Neural-network predictions for known or invented materials (not simulated directly)

Compound	Symmetry	Functional	Real part of the relative permittivity at 633 nm
AgCuAl5	P4/mmm	ML-r2SCAN meta-GGA	-18.3
CaLa4Al4	P42/nmc	ML-r2SCAN meta-GGA	-4.6
LaSc15	P-6m2	ML-r2SCAN meta-GGA	-2.2
Zr2Ti4InS4	Pm-3m	ML-r2SCAN meta-GGA	-1.9